# A fitted model's guesses for materials that may not exist (not first-principles results)

Ca10O4(BO3)3I3 (P-3m1); ML-DFT-r2SCAN; conduction-band effective mass 0.53 m0
rubidium calcium tribromide (RbCaBr3) (Pnma); ML-r2SCAN+rVV10; conduction-band effective mass 0.38 m0
MgCr2Te3S (Cm); ML-DFT-r2SCAN; conduction-band effective mass 0.98 m0
Ca11TiSi3Ge4O27 (P1); ML-DFT-r2SCAN; conduction-band effective mass 3.8 m0
AcWO4Cl (P21/c); ML-DFT-r2SCAN; conduction-band effective mass 3.4 m0
Bi6TiO8(VO4)2 (C2); ML-DFT-r2SCAN; conduction-band effective mass 2.45 m0
NH4Na(NH3)4PNH2S3·NH3 (P-1); ML-r2SCAN+rVV10; conduction-band effective mass 0.59 m0
PdCu2Cl8 (C2/m); ML-r2SCAN+rVV10; conduction-band effective mass 4.1 m0
C30H38S12 (P212121); ML-r2SCAN+rVV10; conduction-band effective mass 8.3 m0
Al2TiI8 (Pnnm); ML-r2SCAN+U+rVV10; conduction-band effective mass 14.7 m0
Tl2WO6 (P321); ML-r2SCAN+rVV10; conduction-band effective mass 0.36 m0
BiB2Se6 (P2/c); ML-r2SCAN+rVV10; conduction-band effective mass 0.79 m0
KSrAs (P4/nmm); ML-r2SCAN+rVV10; conduction-band effective mass 0.250 m0
Cs2Y2TiSe6 (P-1); ML-r2SCAN+rVV10; conduction-band effective mass 2.16 m0
SrAc2H8 (Immm); ML-DFT-r2SCAN; conduction-band effective mass 0.80 m0
B4H9N3O6 (P1); ML-r2SCAN+rVV10; conduction-band effective mass 0.79 m0
BaSnTe5Mo3Se4 (Pnc2); ML-r2SCAN+rVV10; conduction-band effective mass 0.79 m0
K2Zn21Se22 (P-4m2); ML-r2SCAN+rVV10; conduction-band effective mass 0.158 m0
Ba6Sr4Cd5Sb10 (Cc); ML-r2SCAN+rVV10; conduction-band effective mass 0.42 m0
Cs4Rb2Sn3Pb3I18 (Aea2); ML-r2SCAN+rVV10; conduction-band effective mass 0.268 m0
C8H11NO2S (P-1); ML-r2SCAN+rVV10; conduction-band effective mass 5.5 m0
Tl4P2S11 (P-1); ML-r2SCAN+rVV10; conduction-band effective mass 1.40 m0
Hg6TeS8O27 (P-1); ML-DFT-r2SCAN; conduction-band effective mass 1.48 m0
MgZn4InGaO8 (P-1); ML-r2SCAN, without spin-orbit coupling, over all directions; conduction-band effective mass 0.263 m0
RbKTl2Br4 (Pm); ML-r2SCAN+rVV10; conduction-band effective mass 0.58 m0
RaV2GeO8 (C2/m); ML-DFT-r2SCAN; conduction-band effective mass 3.2 m0
Li2SnGeCl6 (R3); ML-r2SCAN+rVV10; conduction-band effective mass 1.50 m0
Rb3Tl2AgSe3Cl18 (P3); ML-r2SCAN+rVV10; conduction-band effective mass 2.23 m0
Ni2CoMn3(PO4)6 (P1); ML-r2SCAN+U; conduction-band effective mass 2.08 m0
LiScTlAgF6 (P2/m); ML-DFT-r2SCAN; conduction-band effective mass 0.95 m0
K6MgCl8 (Fm-3m); ML-r2SCAN+rVV10; conduction-band effective mass 0.48 m0
InGaThCl6 (P-31c); ML-r2SCAN+rVV10; conduction-band effective mass 15.7 m0